Predictions of a model fitted to DFT (not calculations).

Q: What does ML-r2SCAN give for La2RuRh3 in P63/mmc?
A: The shear modulus is 38 GPa.

Q: What does ML-r2SCAN give for Al3W4Rh8 in P6_3/mmc?
A: The bulk modulus is 267 GPa.

Task: estimate the ML-r2SCAN+rVV10 result for CsCuPaTe3 in Cmcm.
Answer: mean electron effective mass 7 m_e

Task: estimate the ML-r2SCAN result for a neutral sulfur vacancy (V_S) in TlLiAs2S4 in P1 (S-rich).
Answer: formation energy 1.0 eV